Learned estimates of DFT results for possibly hypothetical materials (not calculations).

When O-site F (F_{O}) in PTO (PbTiO3) [I4/m] is calculated with ML-HSE06 (remark: further charges may be stable), the donor level (+1/0) above Ev is 2.97 eV.